Machine-learning estimates, not calculations

crystal; functional; remark; work of separation W_sep [J m⁻²]
TiSe(10-10)/Ag₂BaGeS₄(001) junction; ML-estimated r²SCAN+rVV10; this method failed a lab check: work of separation; 1.06
Pm-3m Pd3Sn(111) on F-43m ZnS(110); ML-estimated r²SCAN+rVV10; this method failed a lab check: work of separation; 0.86
BiOBr(001)/AgBr(100) junction; ML-estimated r²SCAN+rVV10; -; 0.47
B-terminated aluminium diboride-structured YB₂(0001)–Sr(001) interface; ML-estimated r²SCAN+rVV10; this method has passed no lab check, and failed one on pairs that react; 2.9
P4/mmm SrNb4O6(001) on Fd-3m CoCr2O4(100); ML-estimated r²SCAN+rVV10; this method failed a lab check: work of separation; 2.53
Pmc21 AlGaN2(100) [wurtzite (11-20)] on Cmc21 Bi2SiO5(100); ML-estimated r²SCAN+rVV10; -; 3.38
Ti₂AlC(0001)/BaCO₃(100) junction; ML-estimated r²SCAN+rVV10; this method failed a lab check: work of separation; 1.52
Zr(10-10)/LaZn(110) junction; ML-estimated r²SCAN+rVV10; -; 2.62
FeNi(101)/IrO₂(100) junction; ML-estimated r²SCAN+rVV10; -; 4.06
Rh(100)/SnSe(100) [Pnma] junction; ML-estimated r²SCAN+rVV10; this method failed a lab check: work of separation; 2.17
V(110)/cubic TaN(100) junction; ML-estimated r²SCAN+rVV10; -; 4.08
WC(10-10)/Ta₂N(0001) junction; ML-estimated r²SCAN+rVV10; -; 6.35